crystal, theory, remark, estimated Tauc gap energy ET [eV]
melt-quenched amorphous Ba-B-La-Zr-O (cation ratio Ba:B:La:Zr = 51:34:9:6), ML-r2SCAN with HSE06's shift, a learned potential made the glass; this method failed a lab check, 5.16
melt-quenched amorphous Zn-Ga-Sn-W-O (cation ratio Zn:Ga:Sn:W = 62:25:7:6), ML-r2SCAN with HSE06's shift, a learned potential made the glass; this method failed a lab check, 2.94
amorphous Ga14Ge12Se74, ML-r2SCAN with HSE06's shift, a learned potential made the glass; this method failed a lab check, 1.52
melt-quenched amorphous (Sn₀.₅₇Zr₀.₂₆Si₀.₁₇)O₂, ML-r2SCAN with HSE06's shift, a learned potential made the glass; this method failed a lab check, 3.51
amorphous Si67Y33 oxynitride with 66% N, ML-r2SCAN with HSE06's shift, a learned potential made the glass; this method failed a lab check, 4.26
amorphous Ga35Ge7Se58, ML-r2SCAN with HSE06's shift, a learned potential made the glass; this method failed a lab check, 1.66
amorphous Ge36Si25Se39, ML-r2SCAN with HSE06's shift, a learned potential made the glass; this method failed a lab check, 1.01
melt-quenched amorphous B-Sr-K-O (cation ratio B:Sr:K = 56:22:22), ML-r2SCAN with HSE06's shift, a learned potential made the glass; this method failed a lab check, 5.99
"melt-quenched amorphous germanium-antimony-selenium-sulfur (30 at.% Ge, 39 at.% Sb, 15 at.% Se and 16 at.% S)", ML-r2SCAN with HSE06's shift, a learned potential made the glass; this method failed a lab check, 0.39
amorphous Hf48La32Y15Ta5 oxide, ML-r2SCAN with HSE06's shift, a learned potential made the glass; this method failed a lab check, 5.31
melt-quenched amorphous Al-B-La-Si-O (cation ratio Al:B:La:Si = 53:21:16:10), ML-r2SCAN with HSE06's shift, a learned potential made the glass; this method failed a lab check, 6.52
melt-quenched amorphous Na-Ta-O (cation ratio Na:Ta = 69:31), ML-r2SCAN with HSE06's shift, a learned potential made the glass; this method failed a lab check, 4.81
"melt-quenched amorphous gallium-silicon-selenium (19 at.% Ga, 35 at.% Si and 46 at.% Se)", ML-r2SCAN with HSE06's shift, a learned potential made the glass; this method failed a lab check, 1.56
melt-quenched amorphous Zr-Si-Ba-Hf-O (cation ratio Zr:Si:Ba:Hf = 34:33:17:16), ML-r2SCAN with HSE06's shift, a learned potential made the glass; this method failed a lab check, 5.57
melt-quenched amorphous Na-Si-W-Ti-O (cation ratio Na:Si:W:Ti = 41:40:15:4), ML-r2SCAN with HSE06's shift, a learned potential made the glass; this method failed a lab check, 4.61
melt-quenched amorphous Si₃₃.₇Al₄.₂O₃₉.₁N₂₃, ML-r2SCAN with HSE06's shift, a learned potential made the glass; this method failed a lab check, 5.45
amorphous Nb55Ti30Pb15 oxide, ML-r2SCAN with HSE06's shift, a learned potential made the glass; this method failed a lab check, 3.96
"melt-quenched amorphous silicon-arsenic-antimony-tellurium (16 at.% Si, 21 at.% As, 17 at.% Sb and 46 at.% Te)", ML-r2SCAN with HSE06's shift, a learned potential made the glass; this method failed a lab check, 0.82
melt-quenched amorphous silicon-antimony (79 at.% Si and 21 at.% Sb), ML-r2SCAN with HSE06's shift, a learned potential made the glass; this method failed a lab check, 0.95
melt-quenched amorphous Ta-Ti-O (cation ratio Ta:Ti = 65:35), ML-r2SCAN with HSE06's shift, a learned potential made the glass; this method failed a lab check, 4.32
melt-quenched amorphous Zr₂₇.₆Hf₁₀.₇O₃₁.₄N₃₀.₂, ML-r2SCAN with HSE06's shift, a learned potential made the glass; this method failed a lab check, 3.03
melt-quenched amorphous Ti/Ga-doped P₂O₅ (12 cation % Ti and 9 cation % Ga), ML-r2SCAN with HSE06's shift, a learned potential made the glass; this method failed a lab check, 4.35
melt-quenched amorphous Al-Li-P-Si-O (cation ratio Al:Li:P:Si = 49:27:15:9), ML-r2SCAN with HSE06's shift, a learned potential made the glass; this method failed a lab check, 6.29
amorphous Ge36Sn4Se60, ML-r2SCAN with HSE06's shift, a learned potential made the glass; this method failed a lab check, 1.28